Machine-learning estimates, not calculations

Within ML-estimated r2SCAN, substitutional Y on the Sn sublattice diffusing with a Sn vacancy with charge -5 in SnO2 (rutile) is found to have a migration barrier of 2.81 eV.
Within surrogate HSE06, a complex of K at an interstitial site and one W atom in place of a host Al atom at nearest-neighbour separation in α-Al2O3 is found to have a reaction energy gain for W_Al(-1) + K_i(+1) → W_Al–K_i(0) of 1.01 eV.
Within estimated HSE06, Ca on Ga's site next to Ta on Ga's site in wurtzite GaN [P63mc] (remark: shallow levels aren't counted) is found to have a +1/0 level relative to the VBM of 2.99 eV.
Within surrogate HSE06, a S_Si substitution paired with a Fe atom at an interstitial site in silicon (remark: shallow levels aren't counted) is found to have a depth of the +1/0 level below the CBM of 0.46 eV.
Diffusing W interstitials in charge state +3 in HfO2 (polar orthorhombic) was studied in ML-predicted r2SCAN, where its migration barrier equals 3.07 eV.
Within ML-predicted HSE06, P on the Si sublattice directly beside C at an interstitial site in zinc-blende SiGe [F-43m] (an ordered alloy) is found to have a binding energy (positive if they attract) (Fermi level at mid-gap) of 0.46 eV.
Within estimated HSE06, a complex of In on the Ge site and Sb in place of one Ge atom in rutile GeO2 is found to have a binding energy of the pair in charge state 0 of 0.41 eV.
Within surrogate HSE06, Sc occupying one Zr site as a nearest neighbour of Ni at an interstitial site in baddeleyite (ZrO2) (remark: shallow levels aren't counted) is found to have a +2/+1 level relative to the VBM of 1.18 eV.
Within ML-r2SCAN, Ta migration by the interstitial mechanism in SnO [P4/nmm] (tetragonal, charge 0) is found to have a diffusion barrier of 1.14 eV.
Within ML-HSE06, C replacing a Zr atom next to Hf at a Si site in zircon-type ZrSiO4 is found to have a binding energy in the neutral charge state of 0.95 eV.
Within estimated HSE06, Al on C's site next to Cl on C's site in diamond (remark: shallow levels aren't counted) is found to have a transition level above valence band (+2/+1) of 1.98 eV.
Within surrogate HSE06, a single Ti atom replacing La paired with N on the O sublattice at nearest-neighbour distance in hexagonal La2O3 (remark: shallow levels aren't counted) is found to have a ε(+6/+5) above the valence band maximum of 1.15 eV.